Estimates, from a fitted model

ML-estimated volume per atom [Å³]
NiS4H6O6 12.0
Ni8TeP2S16 18.0
Sr2PbSe2SO10 15.0
CdO2Rb3Te12 34
Na0.467K0.2335Cs0.2335Li0.066NbO3 13.4
FeMnH9C3F2O 9.1
Zn2HgO4 12.8
DyGaPd 19.4
MnC2Br2O2 20
Ba5CaAl2O8F2 16.1
Cu2AsH12C4F5 10.0
Ho4Zn5Si6 18.3
PbMnAuO4 13.9
RbH3S2 21
C7CuF2HO5Sb 13.9
HC2N2OF 11.0
HoS0.85Se0.15 21
Ca0.08Ba0.92F2 19.0
MnSeF4 15.1
MnMgF6 (R-3) 12.0
H16Os3C6Cl6O14 12.6
Cd2NiGe2O7 12.0
KLi3PbSe4 25
Fe7AlO12 (P-1) 10.2
EuSnNaO4 13.5
NiSnW 16.9
Co3Ag2P3HS12 19.8
CeRh5 16.7
Ba2Tb6Ag12W3O26 14.8
MgRu2 15.3
FeSiAg4O4F3 13.2
Sr5Ho8Zn4O21 13.4